These calculated values have been blurred a little, so none is exact.

Note that the approximate r²SCAN+rVV10 with HSE06 band edges electron injection barrier for ML MoTe2 supported on Fe(110) (remark: this method failed a lab check: a barrier's change between two contacts, against spectra) is about 0.66 eV.
Within approximate r²SCAN with HSE06 band edges, the electron injection barrier for PdIn deposited on 4H-SiC(000-1) (remark: this method failed its lab check) comes to about 1.86 eV.
Approximate r²SCAN with HSE06 band edges electron injection barrier for TaB2 deposited on AlN(0001) (remark: this method failed its lab check): about 2.73 eV.
For Pd16S7(110) on a cubic GaN(110) substrate (remark: this method failed a lab check: a barrier's change between two metals on one substrate), the approximate r²SCAN+rVV10 with HSE06 band edges electron injection barrier is about 1.03 eV.
Within the approximate r²SCAN with hybrid band edges approximation, the CBO (Ti0.6P0.4O2.2 − 4H-SiC) for amorphous Ti0.6P0.4O2.2/4H-SiC (remark: a learned potential made the glass; this method failed a lab check: barrier for electrons) takes the value 0.38 eV.
The table lists the approximate r²SCAN with HSE06 band edges electron injection barrier for PdSn4 deposited on GaAs(001) (remark: this method failed its lab check) as about 0.75 eV.
Approximate r²SCAN+rVV10 with HSE06 band edges puts the electron injection barrier for ML MoS2 supported on ZrSiS (remark: this method failed a lab check: a barrier's change between two contacts, against spectra) at about 1.09 eV.
According to approximate r²SCAN+rVV10 with HSE06 band edges, the electron injection barrier for FeNi(101) on an Al5C3N(0001) substrate (remark: this method failed a lab check: a barrier's change between two metals on one substrate) equals 0.75 eV.
Q: What is the approximate r²SCAN+rVV10 with HSE06 band edges electron injection barrier for the interface between Pb(111) and TiO2-ended BaTiO3(001) (cubic perovskite structure)? A: 0.06 eV.
The approximate r²SCAN+rVV10 with HSE06 band edges data give the electron injection barrier for the interface between Cr(110) and ZnAl2O4(001) (spinel structure) as 2.1 eV.
For SrAg5(11-21) on a trigonal SiO2(10-10) substrate (remark: this method failed a lab check: a barrier's change between two metals on one substrate), we find the approximate r²SCAN+rVV10 with HSE06 band edges electron injection barrier to be about 3.38 eV.
